{"compound": "Ba3Si2O7(100)", "space_group": "Cmc21, no. 36", "method": "ML-r2SCAN meta-GGA", "VBM depth below vacuum [eV]": 3.64}
{"compound": "CdIn4As4S(11-20)", "space_group": "R3m, no. 160", "method": "ML-r2SCAN meta-GGA", "VBM depth below vacuum [eV]": 5.22}
{"compound": "CaGe(PO4)2(311)", "space_group": "C2/c, no. 15", "method": "ML-r2SCAN meta-GGA", "VBM depth below vacuum [eV]": 7.99}
{"compound": "NiNp3O10(010)", "space_group": "P-1, no. 2", "method": "ML-r2SCAN meta-GGA", "VBM depth below vacuum [eV]": 6.48}
{"compound": "NaTa4AgSe6O6(001)", "space_group": "Pnma, no. 62", "method": "ML-r2SCAN+U", "VBM depth below vacuum [eV]": 5.40}
{"compound": "SrTb2Te4(011)", "space_group": "Pnma, no. 62", "method": "ML-r2SCAN meta-GGA", "remark": "4f levels left out", "VBM depth below vacuum [eV]": 5.33}
{"compound": "Sr4CaO5(110)", "space_group": "I4/m, no. 87", "method": "ML-r2SCAN+rVV10", "VBM depth below vacuum [eV]": 3.69}
{"compound": "YSF(010)", "space_group": "Pbca, no. 61", "method": "ML-r2SCAN meta-GGA", "VBM depth below vacuum [eV]": 6.65}
{"compound": "Al2SeO6(10-10)", "space_group": "P321, no. 150", "method": "ML-r2SCAN meta-GGA", "VBM depth below vacuum [eV]": 8.04}
{"compound": "K3CrN3(011)", "space_group": "Cmcm, no. 63", "method": "ML-r2SCAN meta-GGA", "VBM depth below vacuum [eV]": 2.08}
{"compound": "AgInO2(10-14)", "space_group": "R-3m, no. 166", "method": "ML-r2SCAN+U", "VBM depth below vacuum [eV]": 5.49}
{"compound": "Ca3Ga2As4(10-1)", "space_group": "C2/c, no. 15", "method": "ML-r2SCAN meta-GGA", "VBM depth below vacuum [eV]": 4.11}